Source of all values: a machine-learned model estimating the named method's output, not calculations or measurements. Some random noise has been added.

We consider Pt(001) on Li-ended γ-LiAlO2-type LiAlO2(101) with 2.4e14 N atoms per square centimetre between them (remark: not checked against measurements), for which the ML-estimated r2SCAN relaxed adhesion energy (work per area to split the interface, minimized over which surface keeps the impurity) is about 0.7 J/m2.
At the ML-estimated r2SCAN level, the interfacial work of separation (both surfaces relaxed, impurity retained by the one that binds it more strongly) for an overlayer of Ag(111) on TiSi2(001) (C49 structure) with H impurities at 1.1e15 cm⁻² at the buried interface (remark: not checked against measurements) is about 0.9 J/m².
As for orthorhombic perovskite-type LaScO3(100) coated with W(110), with 8.7e14 atoms/cm² of C at the boundary (remark: not checked against measurements), the relaxed work of separation with ML-estimated r2SCAN comes out at 0.8 J/m2.
The ML-estimated r2SCAN result for the relaxed work of adhesion of Au(111) on VSi2(0001) (C40 structure) with 1.3e15 atoms/cm² of Zr where the two meet (remark: not checked against measurements) is 3.2 J/m².
Applied to the Au(111)/C49-type TiSi2(010) boundary decorated with an amount of S equivalent to 2/3 ML (remark: not checked against measurements), ML-estimated r2SCAN gives the relaxed interfacial work of separation as 0.1 J/m2.
Evaluating the relaxed separation work (lower of the values for leaving the impurity on the film or on the substrate) for Ni(111) in contact with scheelite-type SrMoO4(001) across an interface containing 6.0e14 C atoms per square centimetre (remark: not checked against measurements) with ML-estimated r2SCAN gives about 0.5 J/m².
Next is Cu(001) on TiSi-ended Ti5Si3(0001) (Mn5Si3 structure) with 10.5 B atoms per square nanometre where the two meet (remark: this method has passed no lab check, and failed one on pairs that react), where ML-estimated r2SCAN+rVV10 puts the relaxed separation work at 2.9 J/m².
